Estimates for ideal, clean interfaces

When Ag(111) on Ti-terminated Ti2SnC(0001) is calculated with ML-predicted r2SCAN+rVV10 (remark: this method has passed no lab check, and failed one on pairs that react), the ideal work of separation (W_sep) is 3.26 J m⁻².
When Cmcm NiB(010) on Fm-3m BaS(100) is calculated with ML-predicted r2SCAN+rVV10 (remark: this method failed a lab check: work of separation), the separation work is 0.71 J m⁻².
We ran ML-predicted r2SCAN+rVV10 on Fm-3m YSe(100) on C2/m TiO(201) and found that its separation work is 1.81 J m⁻².
When a film of WC(10-11) on BaAg5(0001) is calculated with ML-predicted r2SCAN+rVV10, the separation work is 2.39 J m⁻².